Estimates from a network trained on simulations for known or invented materials.

[ML-r2SCAN+rVV10] amorphous Ti66Ni34 oxide (remark: a learned potential made the glass): formation energy = -2.88 eV per atom
[ML-r2SCAN+rVV10] a-Si15.7Zr14Al4.4O65.9 (remark: a learned potential made the glass): formation energy = -3.25 eV per atom
[ML-r2SCAN+rVV10] a-BCN:H (25 at.% B, 7 at.% C, 26 at.% N and 42 at.% H, density 2.335 g/cm³) (remark: a learned potential made the glass): formation energy = -0.39 eV per atom
[ML-r2SCAN+rVV10] a-AgSbTeSe (atomic ratio Ag:Sb:Te:Se = 10:43:16:31) (remark: a learned potential made the glass): formation energy = -0.04 eV per atom
[ML-r2SCAN+rVV10] a-Zr24.7Ti8.7O66.7 (remark: a learned potential made the glass): formation energy = -3.58 eV per atom
[ML-r2SCAN+rVV10] a-ZrSbS (atomic ratio Zr:Sb:S = 37:39:24) (remark: a learned potential made the glass): formation energy = -0.73 eV per atom
[ML-r2SCAN+rVV10] a-GeTeSe (atomic ratio Ge:Te:Se = 25:62:13) (remark: a learned potential made the glass): formation energy = 0.03 eV per atom
[ML-r2SCAN+rVV10] a-Hf–Zr–Y–O–N (25.1 at.% Hf, 7.4 at.% Zr, 6.7 at.% Y, 32.2 at.% O and 28.6 at.% N) (remark: a learned potential made the glass): formation energy = -2.77 eV per atom
[ML-r2SCAN] FeNiB amorphous alloy (atomic ratio Fe:Ni:B = 45:25:30) (remark: a learned potential made the glass): formation energy = -0.04 eV per atom
[ML-r2SCAN+rVV10] a-W21.8Zn6.5O71.8 (remark: a learned potential made the glass): formation energy = -2.19 eV per atom
[ML-r2SCAN+rVV10] amorphous Si39W34Ge27 oxide (remark: a learned potential made the glass): formation energy = -2.32 eV per atom
[ML-r2SCAN+rVV10] glassy Mg–Si–Te (28 at.% Mg, 10 at.% Si and 62 at.% Te) (remark: a learned potential made the glass): formation energy = -0.45 eV per atom
[ML-r2SCAN+rVV10] a-Zn35.8Ga4.9W4O55.3 (remark: a learned potential made the glass): formation energy = -1.73 eV per atom
[ML-r2SCAN+rVV10] a-Hf30.82Mg2.74Ti0.68O65.75 (remark: a learned potential made the glass): formation energy = -3.69 eV per atom
[ML-r2SCAN+rVV10] a-MgBSe (atomic ratio Mg:B:Se = 38:23:39) (remark: a learned potential made the glass): formation energy = -0.91 eV per atom
[ML-r2SCAN+rVV10] a-SiC:H (63 at.% Si, 30 at.% C and 7 at.% H, density 2.381 g/cm³) (remark: a learned potential made the glass): formation energy = 0.24 eV per atom
[ML-r2SCAN+rVV10] glassy titanium niobium silicon oxide (Nb/(Ti+Nb+Si) = 0.28, Si/(Ti+Nb+Si) = 0.06) (remark: a learned potential made the glass): formation energy = -3.13 eV per atom
[ML-r2SCAN+rVV10] a-Si–Ba–Y–B–O–N (32.3 at.% Si, 1.8 at.% Ba, 1.5 at.% Y, 1.1 at.% B, 49.4 at.% O and 13.9 at.% N) (remark: a learned potential made the glass): formation energy = -2.52 eV per atom
[ML-r2SCAN+rVV10] a-Y–Ti–O–N (30.7 at.% Y, 12.5 at.% Ti, 28.4 at.% O and 28.4 at.% N) (remark: a learned potential made the glass): formation energy = -2.68 eV per atom
[ML-r2SCAN+rVV10] a-Zn19.8Al16.7In7.5O56 (remark: a learned potential made the glass): formation energy = -2.27 eV per atom
[ML-r2SCAN+rVV10] amorphous Si54N40O6 at 2.243 g/cm³ (remark: a learned potential made the glass): formation energy = -0.84 eV per atom
[ML-r2SCAN+rVV10] amorphous Zn69Si21S10 oxide (remark: a learned potential made the glass): formation energy = -2.06 eV per atom
[ML-r2SCAN+rVV10] a-Y23.6Zr9.9La4.6O62 (remark: a learned potential made the glass): formation energy = -3.77 eV per atom
[ML-r2SCAN] CuZr amorphous alloy (atomic ratio Cu:Zr = 68:32) (remark: a learned potential made the glass): formation energy = -0.07 eV per atom